Subject: PbMg0.1Nb0.9O3 ML-estimated elastic constant C11
Hi, the value is 113 GPa.